Estimates for ideal, clean interfaces

compound & functional & remark & W_sep [J/m²] \\
\hline
P6_3/mmc V2AlC(0001) on top of I-4 Ni3P(101) & surrogate r2SCAN+rVV10 & - & 4.75 \\
C2/m Ga2O3(100) on top of Pnnm FeP2(010) & surrogate r2SCAN+rVV10 & - & 0.75 \\
P2_1/c HfO2(10-1) on top of C2/m MgV2O6(001) & surrogate r2SCAN+rVV10 & - & 1.59 \\
Fm-3m Al(110) on top of P3_121 Te(10-10) & surrogate r2SCAN+rVV10 & this method failed a lab check: work of separation & 0.94 \\
Nb(110) on YTaO4(010) (M′-fergusonite structure) & surrogate r2SCAN+rVV10 & this method failed a lab check: a work of adhesion's change between two substrates & 1.53 \\
Pm-3m ZrIr3(100) on P4/nmm TmOI(001) & surrogate r2SCAN+rVV10 & this method failed a lab check: work of separation & 1.17 \\
P63/mmc GaS(0001) on I4/mmm Ba2ZnN2(101) & surrogate r2SCAN+rVV10 & - & 0.44 \\
P-4m2 AlInAs2(100) [zincblende (110)] on top of P-4m2 InGaP2(100) [zincblende (110)] & surrogate r2SCAN+rVV10 & - & 1.95 \\
Fm-3m La(111) on C2/m Sc2Si2O7(110) & surrogate r2SCAN+rVV10 & this method failed a lab check: work of separation & 1.26 \\
Im-3m Fe(110) on top of Pm-3m YbPd(111) & surrogate r2SCAN+rVV10 & - & 2.9 \\
Hf(0001) coating on RuO2(101) & surrogate r2SCAN+rVV10 & this method has passed no lab check, and failed one on pairs that react & 5.88 \\
I4/mcm Mo5Si3(100) on top of Fd-3m Lu2Ti2O7(100) & surrogate r2SCAN+rVV10 & this method failed a lab check: work of separation & 1.45 \\
P2_1/c MoO2(100) on top of P3_121 BaZnO2(0001) & surrogate r2SCAN+rVV10 & this method failed a lab check: work of separation & 1.55 \\
Fm-3m Pd(111) on top of Fm-3m InTe(110) & surrogate r2SCAN+rVV10 & - & 2.27 \\
F-43m CuBr(110) on Immm LiC(101) & surrogate r2SCAN+rVV10 & - & 0.29 \\
Ca(001) coating on ThO2(111) & surrogate r2SCAN+rVV10 & this method failed a lab check: a work of adhesion's change between two substrates & 0.95 \\
Pm-3m Ba3SnO(100) on Ibam Ti6Ge5(010) & surrogate r2SCAN+rVV10 & - & 1.73 \\
Pm-3n W(111) on top of P6/mmm YGa2(0001) & surrogate r2SCAN+rVV10 & - & 4.32 \\
Rh(001) coating on VB(101) & surrogate r2SCAN+rVV10 & this method has passed no lab check, and failed one on pairs that react & 5.16 \\
P6_3/mmc BaAgSb(10-10) on top of Pm-3m CsAu(110) & surrogate r2SCAN+rVV10 & - & 0.48 \\
R-3m PdCoO2(0001) on top of P6_3/m Ti3Se4(10-10) & surrogate r2SCAN+rVV10 & - & 2.95 \\
Fm-3m Ag(110) on Fd-3m LuRh2(100) & surrogate r2SCAN+rVV10 & - & 2.81 \\
P-3m1 MgCl2(0001) on top of Pn-3m SiC2N4(111) & surrogate r2SCAN+rVV10 & - & 0.33 \\
Pm-3m FeCo(110) on top of Fd-3m SrPd2(100) & surrogate r2SCAN+rVV10 & - & 2.59 \\
Pd(111) coating on rutile-structured SiO2(100) & surrogate r2SCAN+rVV10 & this method failed a lab check: a work of adhesion's change between two substrates & 0.5 \\
C2/m NbSb2(20-1) on top of C2/c CaAl4O7(110) & surrogate r2SCAN+rVV10 & this method failed a lab check: work of separation & 0.81 \\
P4/ncc Sr3SiO5(100) on Pmc21 AlInN2(110) [wurtzite (10-10)] & surrogate r2SCAN+rVV10 & - & 1.56 \\
Cmc2_1 MoP2(010) on top of Fm-3m SrSe(100) & surrogate r2SCAN+rVV10 & this method failed a lab check: work of separation & 0.51 \\
P-3m1 PtSe2(0001) on top of P2_1/m TaS3(10-1) & surrogate r2SCAN+rVV10 & - & 0.25 \\
I4/mmm Pt2Si(100) on top of P4/nmm BaZrN2(001) & surrogate r2SCAN+rVV10 & this method failed a lab check: work of separation & 1.17 \\
Ce(001) on MgWO4(−111) (wolframite structure) & surrogate r2SCAN+rVV10 & this method failed a lab check: a work of adhesion's change between two substrates & 2.17 \\
C2/c CaAl4O7(11-1) on top of Pmc2_1 ScAlN2(010) [wurtzite (10-10)] & surrogate r2SCAN+rVV10 & - & 1.99 \\